ML estimates for possibly hypothetical materials (not simulated directly).

We ran ML-HSE06 on a V_{H} center in NaBa2Si3O9H (space group P-1, No. 2) (remark: further charges may be stable) and found that its (0/-) defect level above the top of the valence band is 1.5 eV. When a Si_{V} center in columbite-type zinc metavanadate is calculated with ML-r2SCAN with HSE06 band edges (remark: further charges may be stable), the (0/-) defect level above the top of the valence band is 1.3 eV. When a V_{Se} center in ordered CuGaSe0.5S1.5 (space group C2, No. 5) is calculated with ML-r2SCAN with HSE06 band edges (remark: further charges may be stable), the (0/-) defect level above the top of the valence band is 1.5 eV. We ran ML-r2SCAN with HSE06 band edges on a Te_{S} center in MnYS3 (space group Pnma, No. 62) (remark: further charges may be stable) and found that its (0/-) defect level above the top of the valence band is 0.8 eV. We ran ML-HSE06 on an Al_{Pb} center in PbCa6O8 (space group Fm-3m, No. 225) (remark: further charges may be stable) and found that its (0/-) defect level above the top of the valence band is 1.1 eV. We ran ML-DD-RSH-CAM on a V_{O} center in Na3TaO4 (sodium orthotantalate) (space group C2/c, No. 15) (remark: further charges may be stable) and found that its (0/-) defect level above the top of the valence band is 7.1 eV. We ran ML-HSE06 on a F_{O} center in SrWO4 (strontium tungstate) (space group I41/a, No. 88) (remark: further charges may be stable) and found that its (0/-) defect level above the top of the valence band is 5.5 eV. We ran ML-r2SCAN with HSE06 band edges on Sn on S's site in Lu2SnS5 (space group Pmmn) (remark: further charges may be stable) and found that its (0/-) defect level above the top of the valence band is 1.8 eV. We ran ML-HSE06 on Mn on Cu's site in YCuTe2 (space group P3m1) (remark: further charges may be stable) and found that its (0/-) defect level above the top of the valence band is 1.1 eV. When a Se_{Te} center in Fr2Te (space group Fm-3m, No. 225) is calculated with ML-r2SCAN+rVV10 with HSE06 band edges (remark: further charges may be stable), the (0/-) defect level above the top of the valence band is 2.8 eV. We ran ML-r2SCAN with HSE06 band edges on a Pd_{Si} center in Ba2Si5N8 (space group Pmn21, No. 31) (remark: further charges may be stable) and found that its (0/-) defect level above the top of the valence band is 1.8 eV. We ran ML-r2SCAN+rVV10 with HSE06 band edges on a Bi_{i} center in Bi2Sr4O (space group I4mm, No. 107) (remark: further charges may be stable) and found that its (0/-) defect level above the top of the valence band is 0.7 eV.